Machine-learning estimates, not calculations

## β-silicon nitride (P6₃/m, No. 176), Y replacing Si complexed with an interstitial Mn atom
estimated HSE06 results
binding energy (positive if they attract) (Y_Si(-1) + Mn_i(-1) → Y_Si–Mn_i(-2)): -0.04 eV

## rhombohedral lanthanum aluminate (R3̄c, No. 167), Li replacing Al complexed with S replacing O
ML-HSE06 results
binding energy (positive if they attract) (Li_Al(0) + S_O(+6) → Li_Al–S_O(+6)): 3.63 eV

## bixbyite In2O3 (Ia-3), C on O's site next to O on In's site
surrogate HSE06 results
binding energy (positive if they attract) (C_O(+4) + O_In(-1) → C_O–O_In(+3)): 5.4 eV

## m-hafnium oxide, Br replacing O complexed with Lu replacing Hf
ML-estimated HSE06 results
binding energy (positive if they attract) (Fermi level at mid-gap): 0.48 eV